Output of a DFT surrogate for materials that may not exist (not first-principles results).

With ML-DFT-r2SCAN, we obtain for neutral Va_N in Al2HfN3 [R-3m, #166] (N-rich conditions) a formation energy of 3.7 eV.

Calculations on neutral Va_Ca in CaN2 [I4/mmm, #139] (Ca-rich conditions) with ML-DFT-r2SCAN yield a formation energy of 3.6 eV.

Calculations on a neutral Co vacancy in Co5SnAl2B2 [P4/mbm] (Co-rich) with ML-DFT-r2SCAN yield a formation energy of 1.0 eV.

With ML-DFT-r2SCAN, we obtain for neutral Va_Au in NaAu3O4 [Pm-3n, #223] (Au-rich conditions) a formation energy of 0.9 eV.

Calculations on a neutral O vacancy in MnTi3O6 [R-3] (O-rich) with ML-DFT-r2SCAN yield a formation energy of 5.8 eV.

With ML-DFT-r2SCAN, we obtain for neutral Va_Be in Mg2Be8C5 [I4/mmm, #139] (Be-rich conditions) a formation energy of 1.8 eV.

With ML-DFT-r2SCAN, we obtain for neutral Va_Ge in Bi4Ge3O12 [I-43d, #220] (Ge-rich conditions) a formation energy of 8.7 eV.

Calculations on a neutral Y vacancy in YAuSe2 [R-3m] (Y-rich) with ML-DFT-r2SCAN yield a formation energy of 8.6 eV.

Calculations on neutral Va_Te in Sr2YAlTe5 [Cmc21, #36] (Te-rich conditions) with ML-r2SCAN+rVV10 yield a formation energy of 2.9 eV.

Calculations on a neutral Cu vacancy in Cu2Au5Te [I4/mmm] (Cu-rich) with ML-DFT-r2SCAN yield a formation energy of 0.1 eV.

With ML-DFT-r2SCAN, we obtain for neutral Va_Sr in SrSnGe [P4/nmm, #129] (Sr-rich conditions) a formation energy of 2.7 eV.

Calculations on neutral Va_N in Hf7WN12 [Pm, #6] (N-rich conditions) with ML-DFT-r2SCAN yield a formation energy of 0.5 eV.

With ML-r2SCAN+rVV10, we obtain for a neutral Se vacancy in Ga4GeSe7 [Pc] (Se-rich) a formation energy of 1.9 eV.

With ML-DFT-r2SCAN, we obtain for a neutral S vacancy in YBiAl2S6 [Pmn21] (S-rich) a formation energy of 2.5 eV.

With ML-r2SCAN+U, we obtain for neutral Va_O in trirutile NiSb2O6 (O-rich conditions) a formation energy of 3.9 eV.

Calculations on a neutral O vacancy in C12H10N4O3 [P-1] (O-rich) with ML-DFT-r2SCAN yield a formation energy of 1.5 eV.